Crystal  Space group  Theory  CBM effective mass [mₑ]
tetragonal BaCaLa2O2F6  P4mm  ML-r²SCAN  1.60
monoclinic SrIF  P21/c  ML-r2SCAN+rVV10  0.45
FrHgSbS3  C2/c  ML-r2SCAN+rVV10  0.66
triclinic LiV4OF11  P1  ML-r2SCAN+U  18.2
monoclinic Cs3VO3S  P21/m  ML-r2SCAN+rVV10  4.9
NaRb2PO4  I-42m  ML-r²SCAN  0.46
monoclinic Ca3Cu2NiP4O16  P21  ML-r2SCAN+U  15.1
trigonal CaTc(VO4)2  P-3m1  ML-r²SCAN  2.58
trigonal CdCo2I2Br6  P-3  ML-r2SCAN+U+rVV10  9.1
monoclinic SrLaP2S6  P21/c  ML-r2SCAN+rVV10  3.8
hexagonal Nb2O5  P-62c  ML-r²SCAN  1.58
Cs3Al3Si20  Pm-3n  ML-r²SCAN  0.56
hexagonal Na3Ca3Sn5N11O27  P63mc  ML-r2SCAN+rVV10  5.6
tetragonal Na2GeBaTe4  I-42m  ML-r2SCAN+rVV10  0.33
triclinic Cs6Al2Ni3S6O27  P1  ML-r²SCAN  36
tetragonal SrCaAs2P2O12  P4/mmm  ML-r²SCAN  0.50
trigonal Cd2MnBr6  P-31m  ML-r2SCAN+U+rVV10  0.34
GaY2P3  Cc  ML-r2SCAN+rVV10  0.36
orthorhombic Ra2Sr2La2Cu6O13  Fmm2  ML-r²SCAN  0.99
triclinic Be4ZnP9N5O12  P1  ML-r²SCAN  2.15
orthorhombic Mg3CdS4  Pmn21  ML-r2SCAN, without spin-orbit coupling, over all directions  0.271
monoclinic Ba6Y2ScPa3As12  P2/m  ML-r2SCAN+rVV10  0.46
tetragonal Na2Sr3Be2Sn3As3F9  I4/mmm  ML-HSE06 with spin-orbit coupling where it matters, over all directions  0.28
monoclinic Ga2Se5  C2/m  ML-r2SCAN+rVV10  0.29
orthorhombic PrAs2O6(IO3)  Pbcm  ML-r²SCAN  1.15
orthorhombic Cu3Ga2InO6  C222  ML-r2SCAN, without spin-orbit coupling, over all directions  0.48
tetragonal Fe2O(O2)2  I422  ML-r2SCAN+U  2.70
Li6Sn2O7  P-1  ML-r²SCAN  0.49
trigonal SrMn2Sb2  P-3m1  ML-r2SCAN+rVV10  0.67
orthorhombic C7H8OS2  Pca21  ML-r2SCAN+rVV10  4.5
Rb2InGaF6  R-3  ML-r²SCAN  0.82
monoclinic Rb3Ce2AcS6  C2/m  ML-r2SCAN+rVV10  7.1